Estimates for ideal, clean interfaces

film of hexagonal Ti₂AlC(0001) on trigonal Ta₂C(0001); estimated r2SCAN+rVV10; work of separation: 5.6 J/m^2
TiN(001) (rock salt structure)/Al₃Sc(111) interface; estimated r2SCAN+rVV10 (remark: this method has passed no lab check, and failed one on pairs that react); work of separation: 1.7 J/m^2
I4/mmm NbGa3(001) on Pm-3m AuZn(110); estimated r2SCAN+rVV10; work of separation: 2.4 J/m^2
film of cubic NbN(100) on L10 MnPt(001); estimated r2SCAN+rVV10; work of separation: 2.7 J/m^2